Machine-learning estimates for possibly hypothetical materials.

compound, symmetry, system, method, result
BaI2, P-62m, at 300 K, ML-r2SCAN+rVV10, isotopically pure lattice thermal conductivity 0.44 W/m·K
orthorhombic Mo5 Ta1 V6, Cmmm, -, ML-r²SCAN, free-carrier plasma frequency 6.54 eV